Neural-network predictions

ML-DFT-r2SCAN gives the (100) facet of LaSeS (space group P2₁/c) an ionization potential (IP) of 5.40 eV. ML-DFT-r2SCAN gives the (0001) facet of Al₃VZr₂ (space group P6₃/mmc) a vacuum work function of 3.66 eV. ML-DFT-HSE06 predicts that IrInCdMgSbO₈ (space group P2) has a formation energy per atom of -1.49 eV per atom. ML-DFT-r2SCAN gives Pd₄GdSb (space group Cmmm) a formation energy per atom of -0.71 eV per atom. ML-DFT-r2SCAN predicts that Co₂Ga₂Zn₉La₃ (space group Pm) has a formation energy per atom of -0.31 eV per atom. ML-DFT-r2SCAN gives ordered K₁.₅Li₀.₅CN₂ (space group R3̄) a clamped-ion dielectric permittivity ε(∞) of 2.61. ML-DFT-r2SCAN predicts that HfGeZn₂ (space group Fm3̄m) has a modulus of rigidity of 29.0 GPa. ML-r²SCAN+U gives PuPb₂Sr₃O₉ (space group C2/m) an effective mass of a hole (m*_h) of 1.57 m_e.